| Formula | Space group | System | Functional | Remark | Result |
|---|---|---|---|---|---|
| SrZrH2ICl7 | R32, rhombohedral | - | ML-r2SCAN+rVV10 | - | hole mass 7 m_e |
| MgIn2Po4 | Pc | - | ML-r2SCAN+rVV10 | - | hole mass 0.5 m_e |
| Mg3HgSe4 | Pmn21 | Li on Mg's site | ML-r2SCAN+rVV10 with HSE06 band edges | further charges may be stable | transition level above valence band (0/-1) 0.7 eV |
| LaCu2/ZnSe(110) | - | - | ML-r2SCAN with HSE06 band edges | this method failed a lab check | electron barrier 0.5 eV |
| Pt(111) bonded to MgB-terminated aluminium diboride-structured MgB2(10−14) | - | - | ML-r2SCAN+rVV10 | this method failed a lab check | work of separation 3.9 J/m² |
| amorphous GeO0.96N0.69 | - | - | ML-r2SCAN+rVV10 | a learned potential made the glass | density 4.4 g/cm³ |
| Ca4Pd2Ga3 | C2/m, monoclinic | - | ML-DFT-HSE06 | - | estimated band gap 0.0 eV |
| Li5Cu4V3O12 | P222 | (010) surface | ML-DFT-r2SCAN | - | ionization potential 4.5 eV |
| Fm-3m TiN(100) on Pm-3m CsPbBr3(100) | - | - | ML-r2SCAN+rVV10 with HSE06 band edges | this method failed a lab check | electron barrier -0.5 eV |
| amorphous Ge44P8Te33Se15 (at.%) | - | - | ML-r2SCAN+rVV10 | a learned potential made the glass | density 5.1 g/cm³ |
| Rb2LiCaBr5 | Cmc21 | - | ML-r2SCAN+rVV10 | - | hole mass 5 m_e |
| Au(Y) alloy at 700 K | - | - | ML-DFT-r2SCAN | - | free energy of segregation to grain boundaries -0.4 eV |
| junction between Ge1−xSnx (x = 0.09375) and In0.5Al0.5As0.25P0.75, strained to InAs (001) | - | - | ML-HSE06 + SOC | this method failed a lab check | electron barrier from the first layer into the second 0.7 eV |
| 12H-Al5SiO2N5 | P63mc, hexagonal | (10-10) face | ML-r2SCAN+rVV10 | - | ionization potential 5.5 eV |
| Ba4FeSbO8 | Cmmm, orthorhombic | - | ML-DFT-r2SCAN | - | estimated band gap 1.7 eV |
| ThMgSbN | P4/nmm, tetragonal | - | ML-DFT-r2SCAN | - | estimated band gap 0.9 eV |
| Co3Cu2Al9 | P63/mmc, hexagonal | - | ML-DFT-r2SCAN | - | formation energy -0.3 eV/atom |
| P4/mmm TaRu(110) on Pnma Sb2Se3(100) | - | - | ML-r2SCAN+rVV10 | this method failed a lab check | work of separation 2.6 J/m² |
| CaSc on amorphous HfSiO4 | - | - | ML-DFT-r2SCAN | a learned potential made the glass | unrelaxed work of separation 3.0 J/m² |
| GaHg2Te11IrI6 | P-1, triclinic | (010) face | ML-DFT-r2SCAN | - | ionization potential 5.8 eV |
| Sc3Ta2Si6W4 | I4mm, tetragonal | - | ML-DFT-r2SCAN | - | plasma frequency 2.8 eV |
| Cu3Se4 | P-3m1, trigonal | - | ML-r2SCAN+D4 | - | estimated band gap 0.0 eV |
| film of MoC(10-11) [P-6m2] on SnSb2Te4(0001) [R-3m] | - | - | ML-r2SCAN+rVV10 with HSE06 band edges | this method failed a lab check | electron barrier -0.2 eV |
| TlInW3O12 | P213 | at 300 K | ML-DFT-r2SCAN | - | isotopically pure lattice thermal conductivity 0.7 W/(m K) |
| langasite-type Sr3Ga3TaSi2O14 | - | (10-10) face, from the bulk band edges | ML-DFT-r2SCAN | - | ionization potential 7.4 eV |
| Cd(0001) bonded to ilmenite-structured ZnTiO3(10−14) | - | - | ML-r2SCAN+rVV10 | this method failed a lab check | work of separation 0.5 J/m² |
| amorphous Zr58Co27Al9Sr6 oxide | - | - | ML-r2SCAN+rVV10 | a learned potential made the glass | density 5.3 g/cm³ |
| Ca6SrBi3H8 | P4/mmm, tetragonal | (001) face | ML-DFT-PBEsol | - | work function 3.6 eV |
| film of ZrB2(0001) [P6/mmm] on RuP2(010) [Pnnm] | - | - | ML-r2SCAN+rVV10 with HSE06 band edges | this method failed a lab check | electron barrier -0.1 eV |
| Ca4AsNSe | Cmcm, orthorhombic | (001) face, from the bulk band edges | ML-DFT-HSE06 | - | ionization potential 2.8 eV |
| junction between BaSnxTi1−xO3 (x = 0.25) and LaxBi1−xLuO3 (x = 0.5), strained to LaScO3 (001) | - | - | an ML model of a dielectric-dependent hybrid + SOC | this method failed a lab check | hole barrier from the first layer into the second -1.1 eV |
| Zr3GaBPt3O4 | Cc, monoclinic | - | ML-r2SCAN+rVV10 | - | estimated band gap 0.0 eV |